# Properties predicted by machine learning for real and hypothetical materials

Q: What does ML-r2SCAN give for a neutral missing O atom in Cu3BO3 (copper(I) borate) in R-3c (O-rich chemical potentials)?
A: The energy of formation is 4.04 eV.

Task: estimate the ML-r2SCAN result for a neutral missing Lu atom in Lu2O2S (lutetium oxysulfide) in P63/mmc (Lu-rich chemical potentials).
Answer: energy of formation 11.86 eV

Task: estimate the ML-r2SCAN result for a neutral missing In atom in InNi4Zn intermetallic in F-43m (In-rich chemical potentials).
Answer: energy of formation 2.09 eV

Task: estimate the ML-r²SCAN+rVV10 result for a neutral S vacancy in MgCdZn2S4 in I-42m (S-rich).
Answer: energy of formation 3.59 eV

Task: estimate the ML-r2SCAN result for a neutral missing Nb atom in Na7NbP4 (sodium niobium phosphide) in P4/mbm (Nb-rich chemical potentials).
Answer: energy of formation 4.13 eV

Task: estimate the ML-r2SCAN result for a neutral missing vanadium atom in NiTi2V2N3 (nickel titanium vanadium nitride) in P-3m1 (V-rich chemical potentials).
Answer: energy of formation 1.94 eV

Q: What does ML-r²SCAN+rVV10 give for a neutral Se vacancy in Cu2CdBeS2Se2 in Pmn21 (Se-rich)?
A: The energy of formation is 1.28 eV.

Task: estimate the ML-r2SCAN result for a neutral missing Mn atom in Mn3GaC (manganese gallium carbide) in Pm-3m (Mn-rich chemical potentials).
Answer: energy of formation 1.46 eV

Task: estimate the ML-r²SCAN+rVV10 result for a neutral missing Sn atom in SnSbSe in Immm (Sn-rich chemical potentials).
Answer: energy of formation 0.72 eV

Task: estimate the ML-r2SCAN result for a neutral missing Se atom in SeO2 (selenium dioxide) in P41212 (Se-rich chemical potentials).
Answer: energy of formation 4.36 eV

Q: What does ML-HSE06 give for a neutral Se vacancy in CsYCdSe3 in Cmcm (Se-rich)?
A: The energy of formation is 2.72 eV.

Task: estimate the ML-r2SCAN result for a neutral missing Zr atom in Hf7ZrO16 (hafnium zirconium oxide) in Fm-3m (Zr-rich chemical potentials).
Answer: energy of formation 15.48 eV